Estimates only: a machine-learned model predicted what each named method would give, and no value below is a calculation or measurement. Some random noise has been added.

For the solute segregation energy (energy with the dopant at its preferred interface site less that with it in the semiconductor) for interstitial vanadium at the boundary between Si(110) and a film of WGe2 (remark: an idealized interface), the ML-predicted r2SCAN value is -1.41 eV.
As for In on the Si sublattice where VIr meets Si(111) (remark: an idealized interface), the segregation energy per atom (most stable interface position minus a position inside the semiconductor) with ML-predicted r2SCAN comes out at about -1.2 eV.
With exchange and correlation described by ML-predicted HSE06, the interstitial detachment energy (cost of moving the added interstitial far from the cluster, all species neutral) for the Ag_i defect trapped by a single Be4V defect in Ge (Fd-3m) is 3.12 eV.
Note that the ML-predicted r2SCAN bulk-to-interface segregation energy for an interface between Nb3Sn (relaxed from COD 1523423) and Si(110) containing In on the Si sublattice (remark: an idealized interface) is -1.5 eV.
ML-predicted HSE06 | SiGe, ordered as zinc blende (the real alloy is random) with Nb substituting for Si sitting right next to Se occupying one Ge site | defect binding energy (pair and separate parts all uncharged, positive means bound) | 1.33 eV
Note that the ML-predicted r2SCAN energy of segregation (dopant at the optimal interface site minus dopant in the semiconductor) for an extra Co atom between lattice sites at the buried interface of Yb (fcc)-covered SiGe(001) (remark: an idealized interface) is -1.8 eV.
Within ML-predicted r2SCAN+rVV10, the interfacial work of separation for the TiAl(101)/rhombohedral trifluoride-type AlF3(01-12) stack with 7.6 atoms of F per square nanometre between the layers (remark: this method failed a lab check: a work of adhesion's change between two substrates) comes to about 0.88 J/m2.
The ML-predicted r2SCAN+rVV10 work of adhesion (energy per area to part the interface into relaxed surfaces, leaving the impurity where the energy is lower) for Sn(100) on fluorite-type CaF2(111) with S at 11.4 atoms per nm² between them (remark: this method failed a lab check: a work of adhesion's change between two substrates) is 0.34 J/m².
According to ML-predicted HSE06, the binding energy of the added interstitial for the Al2V cluster in silicon with an interstitial Ru atom attached (remark: all defects neutral) equals about 2.5 eV.
Our ML-predicted HSE06 estimate of the defect-pair binding energy for Ni on the Ge sublattice directly beside a substitutional Li atom in Ge (remark: all defects neutral) is 0.96 eV.
For the Os(0001)/wurtzite-type ZnO(10-10) boundary decorated with 4.0 atoms of B per square nanometre (remark: this method failed a lab check: a work of adhesion's change between two substrates), the work of separation expected from ML-predicted r2SCAN+rVV10 is 2.7 J/m2.
For the binding energy of substitutional B on the Sn site and a vacant O site side by side in rutile SnO2 (remark: all defects neutral), ML-predicted HSE06 yields 3.23 eV.
The ML-predicted r2SCAN dopant segregation energy (best interface site relative to the semiconductor interior, negative if the interface is preferred) for a single In atom replacing Si at the junction of NbSi2 and SiGe(001) (remark: an idealized interface) is about -1.1 eV.
The entry for fluorite CaF2 with interstitial W sitting right next to the Ge-on-Ca substitution records the ML-predicted HSE06 neutral-state binding energy as about 1.8 eV.
The entry for the ZrGe/SiGe(110) interface with one Cu atom in an interstitial position (remark: an idealized interface) records the ML-predicted r2SCAN best-site segregation energy (interface minus semiconductor interior) as -2.0 eV.
